These calculated values have been blurred a little, so none is exact.

The short answer is that the approximate r2SCAN+rVV10 with HSE06 band edges valence band step from CdI2 to GaS for a bilayer with CdI2 on top of GaS (remark: this method failed a lab check: barrier for holes) is 0.13 eV.
The approximate r2SCAN+rVV10 with HSE06 band edges data give the valence band step from ZrNCl to Mo0.25W0.75Te2 for a bilayer with ZrNCl on top of Mo0.25W0.75Te2 (remark: unreliable, as it has next to no gap; this method failed a lab check: barrier for holes) as 2.35 eV.
In the case of a bilayer with Mg(OH)2 on top of CdBr2 (remark: this method failed a lab check: barrier for holes), the valence band step from Mg(OH)2 to CdBr2 from approximate r2SCAN+rVV10 with HSE06 band edges is -2.53 eV.
Estimated valence band step from GaSe to HfNBr for a bilayer with GaSe on top of HfNBr (remark: this method failed a lab check: barrier for holes) (approximate r2SCAN+rVV10 with HSE06 band edges): about -0.79 eV.
Approximate r2SCAN+rVV10 with HSE06 band edges valence band step from GaS to antimonene for GaS on antimonene (remark: this method failed a lab check: barrier for holes): about 2.36 eV.
